tetragonal HfTa3CS2N (space group P-4) / ML-DFT (r2SCAN) / predicted Eg^SOC 0.0 eV